crystal; functional; remark; electron barrier [eV]
Pm-3m YZn(110) on R3m InGaZnO4(11-20); ML-r2SCAN+rVV10 with HSE06 band edges; this method failed a lab check; -0.19
Pm-3n Cr3Si (110) deposited on R3m InSe (0001); ML-r2SCAN+rVV10 with HSE06 band edges; this method failed a lab check; 0.70
P-3m1 Sc2C (0001) deposited on P3_221 SiO2 (10-10); ML-r2SCAN+rVV10 with HSE06 band edges; this method failed a lab check; 2.34
Fm-3m CoSi2(111) on R-3m KSmS2(10-14); ML-r2SCAN+rVV10 with HSE06 band edges; "this method failed a lab check; 4f levels left out"; 1.01
Pm-3m ScAl3 (100) deposited on P2_1/c NdS2 (100); ML-r2SCAN+rVV10 with HSE06 band edges; "this method failed a lab check; 4f levels left out"; -0.40
Pm-3m BaMoO3(110) on P21/c ZrO2(11-1); ML-r2SCAN+rVV10 with HSE06 band edges; this method failed a lab check; 1.40
P4/mmm FePt (101) deposited on P6_3mc MgTe (10-10); ML-r2SCAN+rVV10 with HSE06 band edges; this method failed a lab check; 1.70
Pnma Ir2Si (010) deposited on I-42m Cu2HgSiTe4 (110); ML-r2SCAN+rVV10 with HSE06 band edges; this method failed a lab check; 0.32
P6_3/m Nb3Te4 (11-20) deposited on F-43m BAs (111)B; ML-r2SCAN+rVV10 with HSE06 band edges; this method failed a lab check; 1.35
I4/mmm In (101) deposited on Pnma Sb2S3 (101); ML-r2SCAN+rVV10 with HSE06 band edges; this method failed a lab check; 0.31
Pm-3m AuZn (110) deposited on C2/m In2Ge2O7 (010); ML-r2SCAN+rVV10 with HSE06 band edges; this method failed a lab check; 0.47
Fm-3m ThGe (100) deposited on Cmc2_1 Si2N2O (010); ML-r2SCAN+rVV10 with HSE06 band edges; this method failed a lab check; 3.90
Fd-3m YRh2(110) on R-3m KLaTe2(0001); ML-r2SCAN+rVV10 with HSE06 band edges; this method failed a lab check; 0.47
Fm-3m CoSi2 (110) deposited on Pm-3m Ca3AsN (110); ML-r2SCAN+rVV10 with HSE06 band edges; this method failed a lab check; 1.45
Fm-3m LaSe(100) on Fm-3m NaBr(100); ML-r2SCAN+rVV10 with HSE06 band edges; this method failed a lab check; 0.41
Fm-3m HoS (100) deposited on Ia-3d Y3Al5O12 (110); ML-r2SCAN+rVV10 with HSE06 band edges; "this method failed a lab check; 4f levels left out"; 1.18